Estimates, from a fitted model

Keep in mind that the ML-estimated volume per atom of Rb3SbO3 is 23.5 Å³.

Keep in mind that the ML-estimated lattice constant a of K3Cs3Sc2F12 [Ia-3d] is 0.941 nm.

Keep in mind that the ML-estimated volume per atom of CoNi5Sn3 is 14.21 Å³.

Keep in mind that the ML-estimated melting point of InSn3H9 is 478 K.

Keep in mind that the ML-estimated linear thermal expansion coefficient of Sr6La2Sn4O9 is 16.9 10⁻⁶/K.

Keep in mind that the ML-estimated band gap of Al5Er3Se12 is 1.93 eV.

Keep in mind that the ML-estimated Debye temperature of TbFePO is 418 K.

Keep in mind that the ML-estimated C44 of DyO12 is 12.6 GPa.

Keep in mind that the ML-estimated Debye temperature of MnIr2 is 360 K.

Keep in mind that the ML-estimated volume per atom of Cs5Ti4F21 is 17.51 Å³.

Keep in mind that the ML-estimated thermal conductivity of YHfSb is 11.9 W/(m K).

Keep in mind that the ML-estimated highest Raman-active frequency of P4/nmm CsNiAs is 38.9 meV.

Keep in mind that the ML-estimated band gap of Tl6P6Pt5S25 is 1.89 eV.

Keep in mind that the ML-estimated modulus of compression of Sc5.99FeSb0.01Te2 is 74 GPa.

Keep in mind that the ML-estimated volume per atom of KErPS4F [C2/m] is 23.2 Å³.

Keep in mind that the ML-estimated band gap of Ca0.99Bi0.01Se is 4.12 eV.